Rough figures, taken from calculations and perturbed at random.

For C hopping between interstitial positions in hexagonal lanthanum oxide (P-3m1, no. 164, q = -2), we find the approximate r2SCAN 3D migration energy E$_m$ (upper bound) to be about 2.4 eV.
The approximate r2SCAN value of the migration barrier height along [0 0 1] for Li hopping between interstitial positions in wurtzite aluminum nitride (P6$_3$mc, no. 186, q = +1) is 1.8 eV.
Approximate r2SCAN puts the relative energy of the most stable configuration found at 3.79 Å separation (q = +2, closest pair set to zero) for O-site F adjacent to Zn-site Ga in wurtzite zinc oxide (P6$_3$mc, no. 186) at about -0.4 eV.
Approximate r2SCAN | O-site N adjacent to Hf-site Sr in ferroelectric orthorhombic hafnium oxide (remark: the host may rearrange around N_O–Sr_Hf(+5); N_O–Sr_Hf(+5) may not be converged; the host may rearrange around N_O(+5); N_O(+5) may not be converged) | pairing energy for (N$_\text{O}$–Sr$_\text{Hf}$) (q = +5) formed from N$_\text{O}$ (q = +5) + Sr$_\text{Hf}$ (q = 0) (energy released on pairing) | 1.45 eV
For the upper limit on E$_{mig}$ for (1 0 0) in-plane diffusion for Hf hopping between interstitial positions in β-gallium oxide (C2/m, no. 12, q = +4) (remark: In r2SCAN a form with the displaced host atom further from the guest, or the host further rearranged, lies up to 0.4 eV below the lowest compact form), the approximate r2SCAN value is about 1.6 eV.
Checked the approximate HSE06 metastable (−2/−3) defect level above the top of the valence band for Si on Hf's site next to Si on Hf's site in monoclinic HfO2 (P21/c) and got 5.2 eV.
Question: For O-site F adjacent to a Sr-site vacancy in antiferrodistortive strontium titanate (remark: sensitive to the host's soft mode; the perfect host can distort, which the reference lacks; the host may rearrange around F_O–v_Sr(+2); a lower state of F_O–v_Sr(+2) may be missing), what is the (+2/−1) defect level above the top of the valence band in approximate HSE06? Answer: about 0.4 eV.
Based on approximate r2SCAN, the (+2/+1) defect level above the top of the valence band for Au on Si's site next to Ga on Si's site in diamond cubic Si (Fd-3m) (remark: at or just beyond a band edge in HSE06) is estimated at about -0.2 eV.
In approximate r2SCAN, the highest transition state energy for dopant hopping associated with V$_\text{In}$-mediated Sc$_\text{In}$ diffusion in zinc-blende indium phosphide (F-43m, no. 216, q = -3) is about 1.33 eV.
For the pairing energy for (N$_\text{O}$–V$_\text{O}$) (q = +1) formed from N$_\text{O}$ (q = 0) + V$_\text{O}$ (q = +1) (energy released on pairing) for O-site N adjacent to an O-site vacancy in tetragonal rutile tin dioxide, the approximate HSE06 value is about 1.69 eV.
The approximate r2SCAN+rVV10 with HSE06 band edges prediction for the φ$_{Bp}$ of 1L-GeS in contact with magnesium(0001) (remark: this method failed a lab check: a barrier's change between two contacts, against spectra) is about 1.90 eV.
Next is F on O's site next to Hf on Y's site in cubic Y2O3 (Ia-3), where approximate r2SCAN puts the relative energy of the most stable configuration found at 5.23 Å separation (q = +2, closest pair set to zero) at -0.18 eV.
The entry for Be in place of Ge or Si at the interface of Ge on Si(111) (1.95×10¹⁴ per cm²) records the approximate r2SCAN energy change on moving the impurity from bulk germanium to the interface as about 0.16 eV.
In approximate HSE06 + SOC, the CBO (In$_{0.125}$Ga$_{0.875}$As$_{0.8125}$Sb$_{0.1875}$ relative to In$_{0.375}$Al$_{0.4375}$Ga$_{0.1875}$As) associated with the In$_{0.375}$Al$_{0.4375}$Ga$_{0.1875}$As/In$_{0.125}$Ga$_{0.875}$As$_{0.8125}$Sb$_{0.1875}$ heterojunction, coherently strained to (001)-oriented InP is -0.13 eV.
For the interfacial segregation energy relative to bulk GaAs for Se in place of As at the interface of Al0.25Ga0.75As on GaAs(001) (1.56×10¹⁴ per cm²), the approximate HSE06 value is about -0.06 eV.
Note on V$_\text{O}$-mediated F$_\text{O}$ diffusion in bixbyite scandium oxide (Ia-3, no. 206, q = +3) (remark: The guest and the vacancy have formal charges of one sign, so they may repel, and be kept together only by the definition): 3D migration barrier with approximate HSE06 is 1.40 eV.
